Machine-learning estimates, not calculations

- tetragonal ZrO2, interstitial Be atom [+2]: ML-r2SCAN long-range migration barrier 1.13 eV
- wurtzite BeO, Te_int(-2): ML-r2SCAN diffusion barrier 1.37 eV